Surrogate-model predictions

ML-estimated HSE06 run on polar orthorhombic HfO2 [Pca21], complex of a Sn_Hf substitution and a K atom at an interstitial site finished: binding energy for all-neutral constituents = 1.3 eV
ML-estimated HSE06 run on 4H-SiC, 1NN complex of a single As atom replacing Si with an extra K atom between lattice sites finished: energy released by the reaction As_Si(+1) + K_i(+1) → As_Si–K_i(+2) = -0.44 eV